Crystal & Space group & Case & Functional & Ionization potential [eV] \\
\hline
Zr2MoO7 & P2_1 & (001) facet, from the bulk band edges & ML-r²SCAN & 8.44 \\
CaTi4N6 & Cmcm & (010) facet, from the bulk band edges & ML-HSE06 & 4.66 \\
La3Ag3Bi4 & I-43d & (110) facet, from the bulk band edges & ML-HSE06 & 4.54 \\
Y2(CrO4)3 & R-3c & (11-23) facet, from the bulk band edges & ML-r²SCAN & 8.11 \\
CsY(SO4)2 & P2_1/c & (100) facet, from the bulk band edges & ML-HSE06 & 8.30 \\
MgBiO4 & C2/c & (010) facet, from the bulk band edges & ML-r²SCAN & 7.29 \\
MnVAsO6 & Pbcn & (001) surface, from the bulk band edges & ML-HSE06 & 7.55 \\
Sr2Ca2P3 & C2/m & (20-1) facet, from the bulk band edges & ML-HSE06 & 2.73 \\